formula, symmetry, case, functional, remark, result
trigonal BaO6Sb2, "P-31m, trigonal", "Te on the Sb site (Te_Sb), in the growth that favours it most", ML-r2SCAN with HSE06 band edges, further charges may be stable, defect formation enthalpy with the Fermi energy at midgap -0.01 eV
orthorhombic Mg2O4Si, "Pnma, orthorhombic", "Cl on the O site (Cl_O), in the growth that favours it most", ML-r2SCAN with HSE06 band edges, further charges may be stable, defect formation enthalpy with the Fermi energy at midgap 1.70 eV
monoclinic CaO5Te2, "P2_1/c, monoclinic", "P on the Te site (P_Te), in the growth that favours it most", ML-r2SCAN with HSE06 band edges, further charges may be stable, defect formation enthalpy with the Fermi energy at midgap 2.14 eV
tetragonal Cd3Mg2S4Te, "I-4m2, tetragonal", Li on the Cd site (Li_Cd), "an ML model of the study of a defect (r2SCAN+rVV10, against HSE06's band edges, with one trapped carrier's self-interaction removed)", further charges may be stable, ΔEf of the defect at midgap under optimal growth conditions for its formation 0.09 eV